Output of a DFT surrogate for materials that may not exist:

formula & theory & remark & separation energy per unit area [J m⁻²] \\
\hline
ScHCl bilayer & ML-r²SCAN+rVV10 & this method failed a lab check & 0.23 \\
Sn2In2S5 bilayer & ML-r²SCAN+rVV10 & this method failed a lab check & 0.38 \\
TaRuTe4 bilayer & ML-r²SCAN+rVV10 & this method failed a lab check & 0.36 \\
NaW2O2Br6 bilayer & ML-r²SCAN+rVV10 & this method failed a lab check & 0.24 \\